{"compound": "1L antimonene on an Os(10-10) electrode", "method": "ML-r2SCAN+rVV10", "unrelaxed work of adhesion [J m-2]": 3.14}
{"compound": "Bi2Ge3O9", "space_group": "P63/m", "system": "interstitial H, in the growth that favours it most", "method": "ML-r2SCAN with HSE06 band edges", "remark": "further charges may be stable", "defect formation energy at mid-gap [eV]": 0.58}